# Machine-learning estimates for real and hypothetical materials

Calculations on Be₃AlAsTe₃ in P3m1, trigonal with an ML model of an optimally tuned hybrid with spin-orbit coupling yield a predicted band-gap energy of 2.45 eV.

With ML-DFT-HSE06, we obtain for NaPuMo₂O₈ in I4̄, tetragonal a predicted band-gap energy of 2.40 eV.

With ML-DFT-HSE06, we obtain for Na₂BaO₂ in Immm, orthorhombic a predicted band-gap energy of 3.55 eV.

With ML-DFT-HSE06, we obtain for Li₂SrSiBa₂Se₂ in Fmm2, orthorhombic a predicted band-gap energy of 0.85 eV.

With ML-DFT-HSE06, we obtain for PaCl4 in P21/m a predicted band-gap energy of 2.98 eV.

Calculations on K3Sn2Si3P6 in P-1 with ML-DFT-HSE06 yield a predicted band-gap energy of 1.31 eV.

With ML-DFT-HSE06, we obtain for Tl₄ICl₃ in Pmmm, orthorhombic a predicted band-gap energy of 2.47 eV.

With an ML model of an optimally tuned hybrid with spin-orbit coupling, we obtain for Na4Li4Mg4Si3GeTe16 in P-1 a predicted band-gap energy of 2.19 eV.